* TbGaSi (#62): ML-r2SCAN meta-GGA σ_abs/V for a small spherical nanoparticle in water at λ = 400–700 nm 13.4 μm²/μm³
* Y₂Pd₄InGa (#164): ML-r2SCAN meta-GGA σ_abs/V for a small spherical nanoparticle in water at λ = 400–700 nm 27.5 μm²/μm³
* Fe₂Rh₄PdSb₃ (#115): ML-r2SCAN meta-GGA σ_abs/V for a small spherical nanoparticle in water at λ = 400–700 nm 14.2 μm²/μm³
* BaYGaSn (#216): ML-r2SCAN meta-GGA σ_abs/V for a small spherical nanoparticle in water at λ = 400–700 nm 18.2 μm²/μm³
* Sr₂RhAs (#11): ML-r2SCAN+rVV10 σ_abs/V for a small spherical nanoparticle in water at λ = 400–700 nm 17.2 μm²/μm³
* BaNi₃La (#71): ML-r2SCAN meta-GGA σ_abs/V for a small spherical nanoparticle in water at λ = 400–700 nm 15.9 μm²/μm³
* Sr₂Ir₄GeSi₃ (#115): ML-r2SCAN meta-GGA σ_abs/V for a small spherical nanoparticle in water at λ = 400–700 nm 21.3 μm²/μm³
* La2MgRh3As4 (P-4m2): ML-r2SCAN meta-GGA σ_abs/V for a small spherical nanoparticle in water at λ = 400–700 nm 16.4 μm²/μm³